ML estimates for real and hypothetical materials (not calculations):

[ML-r2SCAN] Ir3Cu7 [C2/m, monoclinic]: shear modulus = 71 GPa
[ML-r2SCAN] weberite-type Sm3TaO7 [Cmcm, orthorhombic]: shear modulus = 89 GPa
[ML-r2SCAN] CaIrN [P42/mmc, tetragonal]: shear modulus = 60 GPa
[ML-r2SCAN] Hf2BiC [P4/nmm, tetragonal]: shear modulus = 33.5 GPa
[ML-r2SCAN] BiIr2O7 [Pca21, orthorhombic]: shear modulus = 79 GPa
[ML-r2SCAN+rVV10] KH [Fm-3m]: shear modulus = 11.4 GPa
[ML-r2SCAN] Mg3LaH9 [Pm-3m, cubic]: shear modulus = 42.5 GPa
[ML-r2SCAN] Ce3Hf3Al2 [Pm-3m, cubic]: shear modulus = 41.2 GPa
[ML-r2SCAN] NdPO4 [P4/mmm]: shear modulus = 56 GPa
[ML-r2SCAN+rVV10] NaNiSnAlSe4 [I-4, tetragonal]: shear modulus = 12.8 GPa
[ML-r2SCAN+rVV10] KSrScBr2F4 [I-42m, tetragonal]: shear modulus = 15.6 GPa
[ML-r2SCAN] Pr2O [R-3m, rhombohedral]: shear modulus = 21.0 GPa
[ML-r2SCAN] Y3Ge5ON9 [Pbcm, orthorhombic]: shear modulus = 92 GPa
[ML-r2SCAN] Ti10Al7Ni9W2 [P-3m1, trigonal]: shear modulus = 85 GPa
[ML-r2SCAN] SrCo4GePd4S14 [P1, triclinic]: shear modulus = 37.2 GPa
[ML-r2SCAN] BaCaMn2O6 [P-31m, trigonal]: shear modulus = 50 GPa